A machine-learned model estimated all of the following values to approximate the stated functional; they are not calculations or measurements. Some random noise has been added.

The entry for the W_i defect in the interfacial region of Mo3Si/Ge(001) (remark: an idealized interface) records the ML-r2SCAN energy of segregation (dopant at the optimal interface site minus dopant in the semiconductor) as -3.35 eV.
As for the Ir(001)/ZrO2(-111) (baddeleyite structure) stack with 6.8e14 atoms/cm² of O between the layers (remark: this method failed a lab check: a work of adhesion's change between two substrates), the impurity-modified work of separation with ML-r2SCAN+rVV10 comes out at 1.10 J/m2.
If ML-r2SCAN is used for B substituting for Si at the interface between Zr2Si and SiGe(110) (remark: an idealized interface), the resulting segregation energy per dopant atom is -0.7 eV.
The ML-HSE06 prediction for the neutral-interstitial binding energy of a single Pd interstitial bound to a monovacancy with three Se substituted in its first shell in germanium is 1.2 eV.
Question: For a substitutional Mg atom at the plane of contact between PtSi and SiGe(110) (remark: an idealized interface), what is the best-site segregation energy in ML-r2SCAN? Answer: about -2.39 eV.
For reference, the ML-r2SCAN interfacial segregation energy for interstitial Au at the plane of contact between V3B2 and Si(111) (remark: an idealized interface) is -2.4 eV.
Method: ML-r2SCAN; property: dopant segregation energy (positive if the dopant prefers the semiconductor interior to every interface site); structure: Zn substituting for Si at the SiGe(110) face beneath a layer of LaSi2 (ThSi2 type) (remark: an idealized interface); value: -1.0 eV.
Method: ML-HSE06; property: pair binding strength (energy by which the neutral pair lies below its separate neutral constituents); structure: a complex of the O-on-Ge substitution and the Mn_Ge substitutional defect at nearest-neighbour separation in SiGe, ordered as zinc blende (the real alloy is random); value: about 1.5 eV.
The ML-HSE06 binding energy (cost of moving the two defects far apart, all species neutral) for the Te_O substitutional defect directly beside one W atom in an interstitial position in Al2O3 (C2/m) is about 0.0 eV.
With the ML-r2SCAN+rVV10 functional, the work of separation (relaxed, with the impurity staying on whichever surface gives the lower energy) for Ru(0001) bonded to zircon-type YVO4(100) with F at 9.0 atoms per nm² in between (remark: this method failed a lab check: a work of adhesion's change between two substrates) works out to about 1.6 J/m².
Q: What is the ML-HSE06 binding energy (separated minus paired, all defects neutral) for a single Be atom replacing Hf and a single O vacancy in adjacent positions in the monoclinic HfO2 lattice? A: about 5.88 eV.
The ML-r2SCAN data give the relaxed adhesion energy (work per area to split the interface, minimized over which surface keeps the impurity) for RuAl(110)/W-ended tungsten carbide-type WC(0001) with Cl at a coverage of 0.21 ML between film and substrate (remark: not checked against measurements) as about 0.94 J/m2.
The ML-HSE06 result for the pair stabilization energy (energy saved by combining two neutral defects into a neutral complex) of germanium containing one Zr atom in an interstitial position and W on the Ge sublattice as nearest neighbours is about 1.9 eV.
With ML-r2SCAN, the impurity-modified work of separation for the Sn(100)/scheelite-type HfGeO4(001) interface with Mg at an areal density of 6.4 nm^-2 (remark: not checked against measurements) is 1.13 J/m2.
This section concerns substitutional P on the Si site at the interface that Si(001) forms with Nb3Ge (remark: an idealized interface), whose segregation energy (energy change on moving the dopant from inside the semiconductor to its most stable interface site) in ML-r2SCAN is -0.36 eV.
We consider the Cu(111)/orthorhombic perovskite-type LaGaO3(100) junction incorporating a sheet density of 6.2e14 F atoms per cm² (remark: this method failed a lab check: a work of adhesion's change between two substrates), for which the ML-r2SCAN+rVV10 impurity-modified work of separation is 1.6 J/m².
In the case of an interstitial F atom immediately neighbouring an interstitial Cl atom in bixbyite Y2O3, the binding energy (separated minus paired, all defects neutral) from ML-HSE06 is 0.53 eV.
For reference, the ML-r2SCAN segregation energy per dopant atom for a single As atom replacing Si at an interface site in the Er5Si3/Si(111) stack (remark: an idealized interface) is -1.07 eV.
